Approximate values from a learned model (not calculations).

Task: estimate the ML-HSE06 + spin-orbit coupling result for In0.3125Al0.4375Ga0.25N/AlN on GaN(0001) (remark: this method failed a lab check).
Answer: valence band offset ΔE_v (positive if lower in AlN) 0.62 eV